Within ML-r2SCAN+U, LaMgPuO6 [P-31c] is found to have an electron mass (in the ab plane) of 19.5 m_e.